Values estimated by a neural network for real and hypothetical materials:

[ML-r2SCAN+rVV10] Hf2AsSe2 [#166]: rms Fermi velocity = 6.5 ×10⁵ m/s
[ML-r²SCAN] CuPdPO6 [#163]: rms Fermi velocity = 1.3 ×10⁵ m/s